ML-HSE06 gives BaRa<sub>3</sub>Sr<sub>2</sub>Hf<sub>4</sub>O<sub>14</sub> (P-3m1, #164) a predicted band gap of 5.08 eV. ML-HSE06 on a learned potential's paths gives O migration by the vacancy mechanism in SrZrO3 (R3c) (charge: -2, path: the easiest) a migration barrier of 0.55 eV. ML-r2SCAN on a learned potential's paths predicts that Mg migration by the vacancy mechanism in Mg2Ge (Fm-3m) (charge: 2, path: the easiest) has a migration barrier of 0.51 eV. ML-r²SCAN gives Sc<sub>4</sub>PtSe<sub>3</sub> (I4/mmm, #139) a plasma frequency of 2.92 eV. ML-r²SCAN predicts that Hg3Pd (P4/mmm) has a plasma frequency of 6.69 eV. ML-r²SCAN gives the La(OH)Br<sub>2</sub> (001) surface (P2<sub>1</sub>/m, #11) (from the bulk band edges) an ionization potential of 7.45 eV. ML-DD-RSH-CAM predicts that Zn<sub>Li</sub> in Li<sub>2</sub>CN<sub>2</sub> (I4/mmm, #139) (remark: further charges may be stable) has a transition level above valence band (0/-1) of 5.54 eV. ML-r²SCAN predicts that Ti<sub>3</sub>Mo on a-HfO<sub>2</sub>, with 4.5 interfacial O atoms per nm² (remark: a learned potential made the glass) has a unrelaxed work of separation of 3.65 J/m².